Estimated by a model fitted to DFT

Task: estimate the estimated r²SCAN+rVV10 result for P-31c Ti3O(0001) on P42/nmc HgI2(001) (remark: this method failed a lab check: work of separation).
Answer: work of separation 2.46 J m-2